junction between InₓAl₁₋ₓAs (x = 0.6875) and AlP on a (001) Al₀.₅₆₂₅Ga₀.₄₃₇₅P substrate by ML-HSE06 + SOC (remark: this method failed a lab check) => hole barrier from the first layer into the second 1.35 eV